| formula | space group | theory | hole mass [m_e] |
|---|---|---|---|
| BiGaMg2CaP2 | P-31c | ML-r²SCAN+rVV10 | 0.34 |